These calculated values have been blurred a little, so none is exact

Calculations on Y on Hf's site next to interstitial H in HfO2 (Pca21) with approximate DFT-HSE06 yield a pairing energy (neutral pair from neutral constituents, energy released on pairing) of 5.26 eV.
With approximate DFT-HSE06, we obtain for Si-site Ti paired with C-site N in 4H-SiC (P6₃mc, hexagonal) a pairing energy (neutral pair from neutral constituents, energy released on pairing) of 1.79 eV.
Calculations on O-site N paired with Al-site Ga in theta-Al₂O₃ with approximate DFT-HSE06 yield a pairing energy (EF = Ev + Eg/2, energy released on pairing) of 0.63 eV.